{"compound": "tetragonal Sr2Rh4ZnGe3 (strontium rhodium zinc germanide)", "space_group": "P-4m2", "system": "interstitial Zn diffusion, path: the easiest", "method": "ML-r²SCAN on a learned potential's paths", "migration energy [eV]": 0.49}
{"compound": "AlSb0.6875As0.3125/Ga0.1875In0.8125As interface, coherently strained to (001)-oriented GaSb", "method": "ML-HSE06 + spin-orbit coupling", "remark": "this method failed a lab check", "valence band offset of AlAs0.3125Sb0.6875 with respect to In0.8125Ga0.1875As [eV]": 0.03}